# Approximate values from a learned model for known or invented materials (not first-principles results)

crystal; functional; remark; predicted gap with tail states [eV]
amorphous Si79Ta21 oxide; ML-hybrid DFT (HSE06); a learned potential made the glass; 5.49